Estimates, from a fitted model

Table. ML-estimated volume per atom V₀ [Å³].
Li11U5O16, 11.22